| crystal | method | remark | electron barrier height [eV] |
|---|---|---|---|
| hexagonal Ru(10-10) contact to monoclinic NdSe2(100) | ML-r2SCAN+rVV10 with HSE06 band edges | this method failed a lab check; 4f levels left out | -0.1 |
| cubic ZrW2(110) contact to orthorhombic Ca2SnO4(010) | ML-r2SCAN+rVV10 with HSE06 band edges | this method failed a lab check | 0.6 |
| hexagonal TaB2(10-11) contact to orthorhombic YF3(101) | ML-r2SCAN+rVV10 with HSE06 band edges | this method failed a lab check | 3.4 |
| Fm-3m Co2MnGe(110) on Fm-3m Cs2SnCl6(100), fit 4 | ML-r2SCAN+rVV10 with HSE06 band edges | this method failed a lab check | 1.0 |
| hexagonal AuSn(0001) contact to cubic MgSe2(100) | ML-r2SCAN+rVV10 with HSE06 band edges | this method failed a lab check | 1.5 |
| hexagonal Re(0001) contact to cubic BN(111)B, lattice match 3 | ML-r2SCAN+rVV10 with HSE06 band edges | this method failed a lab check | 3.6 |
| cubic Co2FeAl(111) contact to orthorhombic AlGaN2(010) [wurtzite (10-10)], lattice match 4 | ML-r2SCAN+rVV10 with HSE06 band edges | this method failed a lab check | 2.1 |
| Fm-3m ScAs(100) on I-4 BPO4(100) | ML-r2SCAN+rVV10 with HSE06 band edges | this method failed a lab check | 1.8 |